According to ML-r²SCAN+rVV10, the (121) face of tetragonal thallium tetracyanoborate in #88 has a surface energy σ of 0.2 J/m^2.